Within ML-DFT-r2SCAN, PdHfNi₂S₆ (space group Cm) is found to have a bulk modulus K of 51 GPa.
Within ML-DFT-r2SCAN, La₅Y₁₄Co₂₃Si₂₁Pt (space group P-3m1) is found to have a bulk modulus K of 108 GPa.
Within ML-r2SCAN+rVV10, AgZn3ScSe5 (space group P21) is found to have a bulk modulus K of 60 GPa.
Within ML-DFT-r2SCAN, Hf₂₄MgTi₇Ru₃₂ (space group Pm) is found to have a bulk modulus K of 212 GPa.
LiAmSe₂ (space group R-3m) was studied in ML-r2SCAN+D4, where its bulk modulus K equals 41 GPa.
Y6GaNi4P4 (space group Pm-3n) was studied in ML-DFT-r2SCAN, where its bulk modulus K equals 104 GPa.
Within ML-DFT-r2SCAN, Ca₈Rh₃RuO₁₆ (space group I-4) is found to have a bulk modulus K of 141 GPa.
Within ML-DFT-r2SCAN, ZrTi₆InSi (space group P-62m) is found to have a bulk modulus K of 116 GPa.